melt-quenched amorphous 59.6Al₂O₃-15.8La₂O₃-24.6HfO₂ (mol%) by ML-r2SCAN (remark: a learned potential made the glass) -> static dielectric constant 13.1
(1 1 0) tetragonal Ag1 Fe1 surface in P4/mmm, tetragonal by ML-r2SCAN -> work function 4.26 eV
rhombohedral Cu15 Hf16 N16 S16 in R3m, rhombohedral by ML-r2SCAN -> estimated band gap 0.00 eV
triclinic C₉H₁₁ClN₄ in P1̄, triclinic by ML-r²SCAN+rVV10 -> estimated band gap 3.18 eV
monolayer WSSe (S side down)/ruthenium(112̄0) interface by ML-r²SCAN+rVV10 with HSE06 band edges (remark: this method failed a lab check) -> electron barrier 0.80 eV
monoclinic B3 Er3 N8 Zn3 in P2, monoclinic by ML-r2SCAN -> electron effective mass 0.52 electron masses
Zn0.5Cd0.5S/Ge0.96875Sn0.03125 on Si0.5Ge0.5(001) by ML-HSE06 + spin-orbit coupling (remark: this method failed a lab check) -> electron barrier from the first layer into the second 0.21 eV
cubic Hf8 Os7 Re1 in Pm3̄m, cubic by ML-r2SCAN -> shear modulus 128 GPa
cubic Se4 Sn1 Tl4 in Fm3̄m, cubic by ML-r2SCAN -> formation energy -0.46 eV per atom
tetragonal Ge2 Ni3 Ta1 in P4/mmm, tetragonal by ML-r2SCAN -> shear modulus 65 GPa
InAs₁₋ₓPₓ (x = 0.75)/Zn₀.₅Mg₀.₅Se₀.₁₂₅Te₀.₈₇₅ interface, (001) orientation, at the in-plane lattice constant of InP by ML-HSE06 + spin-orbit coupling (remark: this method failed a lab check) -> electron barrier from the first layer into the second 1.15 eV
(112̄6) rhombohedral Bi2 Ge1 S5 surface in R3̄m, rhombohedral by ML-r²SCAN+rVV10 -> work function 5.26 eV
(1 0 0) triclinic B3 Ni12 P1 surface in P1, triclinic by ML-r2SCAN -> work function 4.87 eV
orthorhombic Au2 Eu1 In2 Sb2 Sr1 in Cmcm, orthorhombic by ML-r2SCAN -> phonon-limited resistivity at 300 K 60 μΩ cm
Sr3YNi4Sn9 in Cmm2 by ML-PBEsol -> shear modulus 35.8 GPa
hexagonal Ti₂AlC(0001)/cubic thallium hexachloroplatinate (100) interface by ML-r²SCAN+rVV10 with HSE06 band edges (remark: this method failed a lab check) -> electron barrier 0.77 eV
orthorhombic O12 P2 Si1 Sn3 in P2₁2₁2₁, orthorhombic, Cl_O by ML-HSE06 (remark: further charges may be stable) -> transition level above valence band (+1/0) 3.31 eV
triclinic Cd3 Ge2 N8 Pb1 Sn2 in P1, triclinic by ML-r2SCAN -> bulk modulus 128 GPa
film of cubic platinum(111) on rhombohedral lanthanum aluminate (011̄2) by ML-r²SCAN+rVV10 (remark: this method failed a lab check) -> work of separation 1.44 J/m²
amorphous Mg83Mo17 oxide by ML-r²SCAN+rVV10 (remark: a learned potential made the glass) -> density 3.88 g/cm³
monolayer bismuth oxychloride/nickel(110) interface by ML-r²SCAN+rVV10 with HSE06 band edges (remark: this method failed a lab check) -> electron barrier -0.40 eV
Ba2FeTaO6 in P21/c, O migration by the vacancy mechanism, charge: -2, path: the easiest by ML-HSE06 on a learned potential's paths -> migration barrier 0.80 eV
MgLu2O4 in Cmcm, (130) surface by ML-r2SCAN -> ionization energy 4.74 eV
triclinic Cr2 O8 Sc1 Se1 in P1, triclinic by ML-r²SCAN+U -> hole mass 9.7 m_e